Approximate values from a learned model for real and hypothetical materials (not first-principles results).

Within ML-r2SCAN, the (010) surface of CsTbCdSe3 (space group Cmcm) (remark: 4f levels left out) is found to have an IP of 3.2 eV. Within ML-r2SCAN, a (110) slab of Sr₂ZnI₆ (space group P2₁/c, #14) is found to have an IP of 6.6 eV. A (011̄) slab of Sr₁₂ZrGe₂O₁₈ (space group P1, #1) was studied in ML-r2SCAN, where its IP equals 3.8 eV. Within ML-r2SCAN, a (010) slab of K₁₂Nb₃BiP₂O₂₁ (space group P2₁/c, #14) is found to have an IP of 3.6 eV.